Machine-learning estimates, not calculations

| crystal | functional | remark | work of separation [J/m²] |
|---|---|---|---|
| Pt(111) on top of V$_{3}$Sb(100) | ML-predicted r2SCAN+rVV10 | - | 4.8 |
| CuAlTe$_{2}$(001) on top of Cu$_{2}$CdSiTe$_{4}$(001) | ML-predicted r2SCAN+rVV10 | - | 0.5 |
| P6222 NbSi2(0001) on P63/mmc BN(0001) | ML-predicted r2SCAN+rVV10 | this method failed a lab check: work of separation | 0.5 |
| Dy(10-10) on top of LaCd(110) | ML-predicted r2SCAN+rVV10 | - | 1.8 |